All values below are estimates from a machine-learned model of what the named method would give, not calculations or measurements. Some random noise has been added.

For the bromine–copper complex (Br$_{S}$–Cu$_{i}$) in zincblende zinc sulphide (F$\bar{4}$3m), the binding energy (positive if they attract) (between neutral defects) at the estimated HSE06 level of theory is about 0.5 eV.
As for a vacancy of S next to Al on Zn's site in zinc-blende ZnS (F-43m), the binding energy E<sub>b</sub> for neutral defects (energy cost of separating the pair) with estimated HSE06 comes out at 0.9 eV.
With the estimated HSE06 functional, the pairing energy for neutral defects (positive = bound) for the chlorine–palladium complex (Cl_O–Pd_i) in hexagonal La2O3 (P-3m1) works out to 0.41 eV.
For the gallium–hydrogen complex (Ga_Mo–H_i) in 2H-molybdenum disulphide, the binding energy E_b (positive if bound) for neutral pair from neutral constituents expected from estimated HSE06 is 1.6 eV.
Next is O-site P next to Zn-site P in O1 Zn1, where estimated HSE06 puts the binding energy of the complex (positive if bound) for neutral pair from neutral constituents at 2.7 eV.
